Compound & Theory & Remark & Electron barrier [eV] \\
\hline
Ru(11$\bar{2}$0) contact to 1L-antimonene & ML-r²SCAN+rVV10 with HSE06 band edges & this method failed a lab check & 1.0 \\
Bi(01$\bar{1}$2) contact to 1L-GeSe & ML-r²SCAN+rVV10 with HSE06 band edges & this method failed a lab check & 1.0 \\
monolayer WSSe (Se side down) on Ag(111) & ML-r²SCAN+rVV10 with HSE06 band edges & this method failed a lab check & 0.7 \\
Au(100) contact to 1L-α-In$_2$Se$_3$ (tetrahedral In down) & ML-r²SCAN+rVV10 with HSE06 band edges & this method failed a lab check & 0.4 \\
Pd(111) contact to 1L-h-BN & ML-r²SCAN+rVV10 with HSE06 band edges & this method failed a lab check & 3.3 \\
IrTe$_2$ contact to 1L-WSi$_2$N$_4$ & ML-r²SCAN+rVV10 with HSE06 band edges & this method failed a lab check & 2.0 \\
Fe(100) contact to 1L-arsenene & ML-r²SCAN+rVV10 with HSE06 band edges & this method failed a lab check & 0.9 \\
Ru(10$\bar{1}$0) contact to 1L-ZrNCl & ML-r²SCAN+rVV10 with HSE06 band edges & this method failed a lab check & 0.1 \\